Estimated by a model fitted to DFT

1. ferroelectric orthorhombic HfO2, first-neighbour pair formed by an interstitial Ni atom and B on the Hf sublattice: ML-predicted HSE06 binding energy (Fermi level at the conduction band's bottom) 0.76 eV
2. 3C-SiC, B_Si-Cl_C pair: ML-HSE06 energy gain upon B_Si(-1) + Cl_C(+2) → B_Si–Cl_C(+1) 2.58 eV